formula  space group  functional  ε_2 at 0.75 eV excluding the intraband (Drude) term
N10 Ta1 Ti5 U6  P1  ML-r2SCAN  52